# Values estimated by a neural network for materials that may not exist (not simulated directly)

* Ir (001)/scheelite-structured PbWO4 (101): ML-r²SCAN+rVV10 (remark: this method failed a lab check) work of separation 0.94 J/m²
* CoAl (110)/aluminium diboride-structured ScB2 (10−11): ML-r²SCAN+rVV10 (remark: this method failed a lab check) work of separation 3.31 J/m²
* Mo (110)/delafossite-structured PtCoO2 (01−12): ML-r²SCAN+rVV10 (remark: this method failed a lab check) work of separation 3.67 J/m²
* Ni (111)/Ga-terminated 211 MAX-structured Ti2GaC (0001): ML-r²SCAN+rVV10 (remark: this method failed a lab check) work of separation 3.97 J/m²
* CuPd (110)/β-YF3-structured YF3 (111): ML-r²SCAN+rVV10 (remark: this method failed a lab check) work of separation 0.64 J/m²
* Fe(110) on WO2(111) (tugarinovite structure): ML-r²SCAN+rVV10 (remark: this method failed a lab check) work of separation 2.52 J/m²
* Ni (001)/wolframite-structured ZnWO4 (010): ML-r²SCAN+rVV10 (remark: this method failed a lab check) work of separation 1.33 J/m²
* Sc (0001)/ζ-Fe2N-structured W2C (111): ML-r²SCAN+rVV10 (remark: this method failed a lab check) work of separation 4.04 J/m²
* Ir (111)/ζ-Fe2N-structured Mo2C (101): ML-r²SCAN+rVV10 (remark: this method failed a lab check) work of separation 4.45 J/m²
* Na (110)/rock salt-structured HfC (001): ML-r²SCAN+rVV10 (remark: this method failed a lab check) work of separation 0.93 J/m²
* Ir (111)/MnP-structured NiGe (210): ML-r²SCAN+rVV10 (remark: this method failed a lab check) work of separation 3.25 J/m²
* TiAl(101) on TaC(001) (rock salt structure): ML-r²SCAN+rVV10 (remark: this method failed a lab check) work of separation 2.80 J/m²
* Fe (110)/Al-terminated 211 MAX-structured Ti2AlC (0001): ML-r²SCAN+rVV10 (remark: this method failed a lab check) work of separation 3.87 J/m²
* Co(0001) on WB(110) (α-MoB structure): ML-r²SCAN+rVV10 (remark: this method failed a lab check) work of separation 4.15 J/m²
* Ni (111)/rock salt-structured LiCl (110): ML-r²SCAN+rVV10 (remark: this method failed a lab check) work of separation 0.68 J/m²
* Ca (111)/fluorite-structured SrF2 (110): ML-r²SCAN+rVV10 (remark: this method failed a lab check) work of separation 0.65 J/m²
* Ni (111)/Ti-terminated 312 MAX-structured Ti3SiC2 (0001): ML-r²SCAN+rVV10 (remark: this method failed a lab check) work of separation 5.30 J/m²
* Mg (0001)/Zr-terminated aluminium diboride-structured ZrB2 (0001): ML-r²SCAN+rVV10 (remark: this method failed a lab check) work of separation 2.53 J/m²
* Tl (0001)/Si-terminated caesium chloride-structured RuSi (111): ML-r²SCAN+rVV10 (remark: this method failed a lab check) work of separation 1.47 J/m²
* Ir (001)/litharge-structured SnO (001): ML-r²SCAN+rVV10 (remark: this method failed a lab check) work of separation 2.65 J/m²
* Sn (100)/thortveitite-structured Sc2Si2O7 (111): ML-r²SCAN+rVV10 (remark: this method failed a lab check) work of separation 0.42 J/m²
* Co (0001)/fluorite-structured NiSi2 (111): ML-r²SCAN+rVV10 (remark: this method failed a lab check) work of separation 3.46 J/m²
* Cu(001) on BeO(11−20) (wurtzite structure): ML-r²SCAN+rVV10 (remark: this method failed a lab check) work of separation 0.69 J/m²
* Pb (111)/spinel-structured MgGa2O4 (001): ML-r²SCAN+rVV10 (remark: this method failed a lab check) work of separation 0.45 J/m²